These calculated values have been blurred a little, so none is exact

An oxygen–indium divacancy (V_{O}–V_{In}) in bixbyite In2O3 was studied in approximate HSE06 (remark: the host may rearrange around v_In–v_O(+3); the host may rearrange around v_In–v_O(+2)), where its transition level above valence band (+3/+2) equals 0.79 eV.
The Y-Ba pair (Y_{Hf}–Ba_{Hf}) in baddeleyite-type HfO2 was studied in approximate HSE06 (remark: Ba_Hf–Y_Hf(0) has rearranged away from the named sites; the host may rearrange around Ba_Hf–Y_Hf(0); Ba_Hf–Y_Hf(-1) has rearranged away from the named sites; the host may rearrange around Ba_Hf–Y_Hf(-1)), where its transition level above valence band (0/-1) equals 1.05 eV.
The S-Mg pair (S_{O}–Mg_{Ga}) in monoclinic Ga2O3 was studied in approximate HSE06, where its transition level above valence band (+3/+1) equals 2.25 eV.
The S-Ge pair (S_{C}–Ge_{C}) in cubic diamond (C) was studied in approximate HSE06, where its transition level above valence band (+1/0) equals 3.22 eV.
Within approximate HSE06, Si on C's site next to a vacancy of C in 4H-SiC (P63mc) (remark: Si_C–v_C can rearrange into a lower defect) is found to have a transition level above valence band (+1/0) of 1.59 eV.
The vacancy-N pair (V_{Al}–N_{O}) in rhombohedral LaAlO3 (R-3c) was studied in approximate HSE06 (remark: N_O–v_Al(+5) may not be converged; the host may rearrange around N_O–v_Al(+4)), where its transition level above valence band (+5/+4) equals 0.88 eV.
Within approximate HSE06, the vacancy-Sc pair (V_{O}–Sc_{Hf}) in HfZrO4 (Pc) (alloy in an ordered configuration) is found to have a transition level above valence band (-1/-2) of 5.36 eV.
The vacancy-Ga pair (V_{O}–Ga_{Zn}) in InGaZnO4 (P2/m) (alloy in an ordered configuration) was studied in approximate HSE06, where its transition level above valence band (+3/+1) equals 1.96 eV.